Q: What does ML-r2SCAN+rVV10 give for Pnma Ba3GeO(010) on Pm-3m TmAu(100) (remark: this method failed a lab check)?
A: The work of separation is 1.56 J/m².

Q: What does ML-r2SCAN give for Lu2HfO4Se in R-3m?
A: The bulk modulus is 156 GPa.